Estimated by a model fitted to DFT

| Compound | Functional | Interfacial work of separation [J/m^2] |
|---|---|---|
| Fm-3m Rh(100) on Pnma Ru2Si(001) | ML-estimated r2SCAN+rVV10 | 4.84 |